Machine-learning estimates, not calculations

| compound | method | remark | result |
|---|---|---|---|
| Fm-3m Pd(110) on top of P213 RuSi(100) | ML-predicted r²SCAN+rVV10 | this method failed a lab check: work of separation | work of separation per unit area 3.7 J/m^2 |
| P63mc MoN(11-20) on top of R3m MoS2(0001) | ML-predicted r²SCAN+rVV10 | this method failed a lab check: work of separation | work of separation per unit area 1.4 J/m^2 |
| P42/mnm V8N(100) on top of Fd-3m YIr2(110) | ML-predicted r²SCAN+rVV10 | - | work of separation per unit area 5.2 J/m^2 |
| Fm-3m ScB12(100) on top of Pm-3m YZn(100) | ML-predicted r²SCAN+rVV10 | - | work of separation per unit area 4 J/m^2 |
| I-4 Zr3Te(110) on top of Pm-3m KZnF3(110) | ML-predicted r²SCAN+rVV10 | this method failed a lab check: work of separation | work of separation per unit area 2.2 J/m^2 |
| Pm-3m Ti3AlC(110) on top of P63/mmc NiAs(10-10) | ML-predicted r²SCAN+rVV10 | - | work of separation per unit area 4.2 J/m^2 |
| Fm-3m Co2MnAl(111) on P42/nmc Nb4O5(201) | ML-predicted r²SCAN+rVV10 | - | work of separation per unit area 3 J/m^2 |
| I-42d ZnGeAs2(100) on top of I-42d CaGeN2(001) | ML-predicted r²SCAN+rVV10 | - | work of separation per unit area 1.5 J/m^2 |
| Pm-3m Ti3InN(100) on P4/mmm MnPd(001) | ML-predicted r²SCAN+rVV10 | - | work of separation per unit area 4.4 J/m^2 |
| Pnma HfSi(001) on top of I41/a BaWO4(101) | ML-predicted r²SCAN+rVV10 | this method failed a lab check: work of separation | work of separation per unit area 1 J/m^2 |
| Pd(111)/TaSi2(10−11) interface | ML-predicted r²SCAN+rVV10 | this method has passed no lab check, and failed one on pairs that react | interface separation energy 4.3 J/m^2 |
| P63/mmc V2GaC(0001) on top of R-3m Sr3V2O8(01-12) | ML-predicted r²SCAN+rVV10 | this method failed a lab check: work of separation | work of separation per unit area 1.5 J/m^2 |
| P21/m TiS3(001) on R3c LiNbO3(11-20) | ML-predicted r²SCAN+rVV10 | - | work of separation per unit area 0.2 J/m^2 |
| Pm-3m ZrIr3(100) on top of P-3m1 Co2AlSi2(01-11) | ML-predicted r²SCAN+rVV10 | - | work of separation per unit area 5.4 J/m^2 |
| Fm-3m SrS(100) on Fddd Ag2SeO4(001) | ML-predicted r²SCAN+rVV10 | - | work of separation per unit area 0.9 J/m^2 |
| Im-3m Na(110) on top of Fm-3m Au(111) | ML-predicted r²SCAN+rVV10 | - | work of separation per unit area 1.7 J/m^2 |
| P6/mmm ScB2(0001) on top of Fm-3m NaF(100) | ML-predicted r²SCAN+rVV10 | this method failed a lab check: work of separation | work of separation per unit area 0.4 J/m^2 |
| Ir(111)/Mo2C(101) interface | ML-predicted r²SCAN+rVV10 | this method has passed no lab check, and failed one on pairs that react | interface separation energy 4.5 J/m^2 |
| Im-3m Li(100) on top of I41/amd TiO2(112) | ML-predicted r²SCAN+rVV10 | this method failed a lab check: work of separation | work of separation per unit area 1.5 J/m^2 |
| Ir(001)/Ta-terminated TaB2(0001) interface | ML-predicted r²SCAN+rVV10 | this method has passed no lab check, and failed one on pairs that react | interface separation energy 7.2 J/m^2 |
| Fm-3m Fe3Si(111) on top of Pmmm KAuO2(001) | ML-predicted r²SCAN+rVV10 | this method failed a lab check: work of separation | work of separation per unit area 0.3 J/m^2 |
| I-42d CuGaSe2(101) on Pm-3m CsAu(110) | ML-predicted r²SCAN+rVV10 | - | work of separation per unit area 0.6 J/m^2 |
| Pm-3m VIr3(110) on Fm-3m HgF2(100) | ML-predicted r²SCAN+rVV10 | this method failed a lab check: work of separation | work of separation per unit area 3.1 J/m^2 |
| P3121 GeO2(10-10) on top of Pbca HfO2(011) | ML-predicted r²SCAN+rVV10 | - | work of separation per unit area 2.9 J/m^2 |
| P6/mmm SrAg5(0001) on top of R-3m Bi2Te3(0001) | ML-predicted r²SCAN+rVV10 | this method failed a lab check: work of separation | work of separation per unit area 0.9 J/m^2 |
| P4/mmm TiAl(110) on top of P63/mmc CuAlO2(10-10) | ML-predicted r²SCAN+rVV10 | this method failed a lab check: work of separation | work of separation per unit area 1.7 J/m^2 |
| Pnma Cr3C2(100) on Fd-3m LaPt2(100) | ML-predicted r²SCAN+rVV10 | - | work of separation per unit area 3.3 J/m^2 |
| P63/mmc Ru(0001) on Fm-3m PrH2(111) | ML-predicted r²SCAN+rVV10 | - | work of separation per unit area 2.9 J/m^2 |
| R-3m Bi3Se4(0001) on top of Fm-3m Pd(110) | ML-predicted r²SCAN+rVV10 | - | work of separation per unit area 2.2 J/m^2 |
| R-3m PdCoO2(01-15) on top of Pm-3n V3Si(110) | ML-predicted r²SCAN+rVV10 | - | work of separation per unit area 5 J/m^2 |
| R-3m RbHoSe2(10-11) on top of R-3m Ba2NF(10-14) | ML-predicted r²SCAN+rVV10 | - | work of separation per unit area 0.5 J/m^2 |
| Cmcm TiSi2(010) on top of Pbca HfO2(001) | ML-predicted r²SCAN+rVV10 | this method failed a lab check: work of separation | work of separation per unit area 2.2 J/m^2 |